Surrogate-model predictions

Within ML-predicted HSE06, substitutional lithium on the gallium sublattice beside lanthanum at a zinc site in InGaZnO4 (P2/m) (an ordered alloy) is found to have a binding energy (positive if they attract) (Fermi level at the conduction band's bottom) of 0.95 eV.
F at an interstitial site paired with Se occupying one Si site at nearest-neighbour distance in diamond cubic Si (Fd-3m) was studied in surrogate HSE06, where its binding energy for E_F pinned at the valence band's top equals 0.05 eV.
O on S's site next to interstitial O in molybdenite (MoS2) (P63/mmc) was studied in ML-predicted HSE06, where its energy released by the reaction O_S(0) + O_i(0) → O_S–O_i(0) equals 0.44 eV.
Within ML-HSE06, a Mo_Hf substitution paired with a Li_i interstitial in polar orthorhombic HfO2 is found to have a reaction energy gain for Mo_Hf(+2) + Li_i(+1) → Mo_Hf–Li_i(+3) of -0.02 eV.
Within estimated HSE06, the nearest-neighbour configuration of Cl at a site normally held by Si and substitutional Bi on the C site in 4H-SiC is found to have a binding energy with pair and constituents neutral of 2.61 eV.
The In_Zn-P_Zn pair in zinc-blende ZnSe (F-43m) was studied in estimated HSE06, where its stabilization energy of the pair in In_Zn(+1) + P_Zn(+1) → In_Zn–P_Zn(+2) equals -0.16 eV.
Within ML-HSE06, La on Zr's site next to interstitial O in Hf0.5Zr0.5O2 in hafnia's polar orthorhombic form, with Hf and Zr in alternate (001) planes is found to have an equilibrium binding energy at the host's own trapped hole's level of 0.57 eV.
The C_O-V_Zr complex in monoclinic ZrO2 was studied in ML-HSE06, where its binding energy (positive if they attract) (C_O(+2) + v_Zr(-4) → C_O–v_Zr(-2)) equals 3.85 eV.
W on In's site next to interstitial In in bixbyite In2O3 was studied in ML-estimated HSE06, where its binding energy (positive if they attract) (W_In(+3) + In_i(+1) + e⁻ → W_In–In_i(+3)) equals -0.1 eV.
Within ML-estimated HSE06, a nearest-neighbor pair of a sodium interstitial and the oxygen vacancy in β-Ga2O3 is found to have a binding energy of the +3 complex of -0.53 eV.
A defect pair of interstitial vanadium and a Ga vacancy defect in GaAs was studied in ML-predicted HSE06, where its binding energy Eb (> 0 is attractive) for EF = Ev + Eg/2 equals 2.33 eV.
A complex of Lu on the Si site and a S atom occupying a N site in β-Si3N4 was studied in ML-HSE06, where its defect-pair binding energy for Lu_Si(-1) + S_N(+1) → Lu_Si–S_N(0) equals 0.89 eV.